Formula & Functional & Remark & E_form [eV atom⁻¹] \\
\hline
Lu0.63Ti0.37O1.69 glass & ML-r2SCAN+rVV10 & a learned potential made the glass & -3.6 \\